Rough figures, taken from calculations and perturbed at random

Formula; System; Theory; Neutral complex dissociation energy [eV]
diamond cubic Si; S substituting for Si directly beside one As atom in place of a host Si atom; approximate HSE06; 1.24